Values estimated by a neural network for materials that may not exist (not first-principles results):

Calculations on a neutral Br vacancy in NaYCa2AsBr5 (P-3m1, trigonal) (at the Br-rich extreme) with ML-r2SCAN+rVV10 yield a ΔEf of 4.42 eV.